Note that the room-temperature ML-estimated highest phonon frequency ω_max of VAg(AsS$_{3}$)$_{2}$ is 416 cm⁻¹.
Nd$_{1.84}$La$_{0.16}$O$_{3}$ has an ML-estimated highest phonon frequency of 537 cm^-1.
In Mg$_{0.1}$Fe$_{0.9}$S the ML-estimated highest Γ-point phonon frequency is 410 cm-1 at room temperature.